ML estimates:

* Ta$_{2}$Hf$_{2}$N$_{3}$(100) slab (C2/m): ML-r2SCAN meta-GGA work function 4.65 eV
* SnIn$_{5}$Sr$_{6}$(123) slab (Immm): ML-r2SCAN meta-GGA work function 3.03 eV
* FeCu$_{3}$S$_{4}$(01$\bar{1}$3) slab (P3m1): ML-r2SCAN meta-GGA work function 5.80 eV
* NbTaSi(101) slab (Cmcm): ML-r2SCAN+rVV10 work function 4.49 eV
* Pb$_{3}$Y$_{2}$Ca$_{3}$(10$\bar{1}$1) slab (P6$_{3}$/mcm): ML-r2SCAN meta-GGA work function 3.15 eV
* Ag$_{7}$Nb$_{6}$(0001) slab (R$\bar{3}$m): ML-r2SCAN meta-GGA work function 4.13 eV
* NiBi2 (P-3m1), (01-11) surface: ML-r2SCAN+rVV10 work function 4.12 eV
* copper indium selenide (CuInSe$_{2}$) (P$\bar{4}$m2), (111) surface: ML-r2SCAN+rVV10 work function 4.91 eV
* Li5Au6Ge (Immm), (010) surface: ML-r2SCAN meta-GGA work function 3.90 eV
* ZnCr$_{3}$Sc$_{4}$(114) slab (I4/mmm): ML-r2SCAN meta-GGA work function 3.65 eV
* Cr$_{4}$MoHf(110) slab (F$\bar{4}$3m): ML-r2SCAN meta-GGA work function 4.15 eV
* W$_{5}$V$_{9}$Se$_{24}$(103) slab (P4$_{2}$/nmc): ML-r2SCAN meta-GGA work function 5.00 eV